These calculated values have been blurred a little, so none is exact.

If approximate r2SCAN is used for chlorine in copper at 650 K, the resulting free energy change per solute atom on segregation from the bulk to grain boundaries is about -1.05 eV.
The short answer is that the approximate r2SCAN activation barrier for 3D migration (upper bound) for Ti hopping between interstitial positions in O$_{2}$Zr (P2$_{1}$/c, monoclinic, q = +4) is 3.12 eV.
Using approximate r2SCAN, we find that the E(interstitial in Si$_{0.75}$Ge$_{0.25}$ bulk) − E(main interface site) for Br as an interstitial at the interface of Si0.75Ge0.25 on Si(110) (1.19×10¹⁴ per cm²) (remark: another sort of site lies lower; the alloy is an ordered stand-in) is about -0.04 eV.
The entry for C on O's site next to F on O's site in monoclinic HfO2 (P21/c) records the approximate r2SCAN pair binding energy for ($\mathrm{C_{O}}$-$\mathrm{F_{O}}$)$^{••}$ formed from $\mathrm{C_{O}}^{•}$ + $\mathrm{F_{O}}^{•}$ (energy cost of separating the pair) as 0.1 eV.
For reference, the approximate r2SCAN conduction band offset E$_{c}$(In$_{0.5}$Al$_{0.5}$As) − E$_{c}$(In$_{0.5}$Ga$_{0.5}$As) for the interface between In$_{0.5}$Al$_{0.5}$As and the In$_{0.5}$Ga$_{0.5}$As(001) substrate is 0.75 eV.
Result for $\mathrm{F_{N}}$–$\mathrm{Mg_{Ga}}$ in GaN, approximate HSE06 level, pair binding energy for neutral pair from neutral constituents (energy cost of separating the pair): 3.1 eV.
